At the ML-r2SCAN meta-GGA level, B10C6Co84 metallic glass (remark: a learned potential made the glass; the modulus is about 15% above a fully relaxed glass's) shows a Young's modulus of 165 GPa.
At the ML-r2SCAN meta-GGA level, the zirconia/AlFe interface (remark: a learned potential made the glass; this method failed a lab check) shows an effective work function (EWF) of 3.68 eV.